Machine-learning estimates (not first-principles results):

Calculations on barium hexafluorozirconate [R-3, no. 148] with ML-HSE yield an electronic permittivity of 2.3. Calculations on potassium barium uranium oxide (KBa$_{2}$UO$_{5}$) [Immm, no. 71] with ML-r²SCAN+U yield a formation energy of -3.1 eV/atom.